Predictions of a model fitted to DFT

| formula | method | remark | Vth change [V] |
|---|---|---|---|
| amorphous SiO₂/HfO₂ with a mixed-oxide dipole layer (75% Ta, 25% La) | ML-r²SCAN | a learned potential made the glass; this method failed a lab check; the HfO2 is largely crystalline | -0.264 |
| amorphous SiO₂/HfO₂ with a mixed-oxide dipole layer (75% Lu, 25% Sr) | ML-r²SCAN | a learned potential made the glass; this method failed a lab check; the HfO2 is largely crystalline | -0.497 |
| amorphous SiO2/HfO2 with an oxide layer of U | ML-r²SCAN | a learned potential made the glass; this method failed a lab check; the HfO2 is largely crystalline | -0.257 |
| amorphous SiO₂/HfO₂ with a mixed-oxide dipole layer (50% Gd, 50% Tc) | ML-r²SCAN | a learned potential made the glass; this method failed a lab check; the HfO2 is largely crystalline | -0.319 |
| amorphous SiO₂/HfO₂ with a mixed-oxide dipole layer (50% Ca, 50% Lu) | ML-r²SCAN | a learned potential made the glass; this method failed a lab check; the HfO2 is largely crystalline | -0.593 |
| amorphous SiO₂/HfO₂ with a mixed-oxide dipole layer (50% B, 50% Pa) | ML-r²SCAN | a learned potential made the glass; this method failed a lab check; the HfO2 is largely crystalline | -0.238 |
| amorphous SiO2/HfO2 with an oxide layer of 75% W and 25% Dy | ML-r²SCAN | a learned potential made the glass; this method failed a lab check; the HfO2 is largely crystalline | -0.201 |
| amorphous SiO₂/HfO₂ with a mixed-oxide dipole layer (75% V, 25% Li) | ML-r²SCAN | a learned potential made the glass; this method failed a lab check; the HfO2 is largely crystalline | -0.522 |
| amorphous SiO₂/HfO₂ stack with an oxide layer whose cations are 50% niobium and 50% phosphorus at a combined areal density of 3.6×10¹⁴ cm⁻² | ML-r²SCAN | a learned potential made the glass; this method failed a lab check; the HfO2 is largely crystalline | -0.383 |
| amorphous SiO2/HfO2 with an oxide layer of 50% Tb and 50% Tm | ML-r²SCAN | a learned potential made the glass; this method failed a lab check; the HfO2 is largely crystalline | -0.329 |
| amorphous SiO₂/HfO₂ with a mixed-oxide dipole layer (75% Tb, 25% B) | ML-r²SCAN | a learned potential made the glass; this method failed a lab check; the HfO2 is largely crystalline | -0.330 |
| amorphous SiO2/HfO2 with an oxide layer of 75% Ti and 25% Ba | ML-r²SCAN | a learned potential made the glass; this method failed a lab check; the HfO2 is largely crystalline | -0.495 |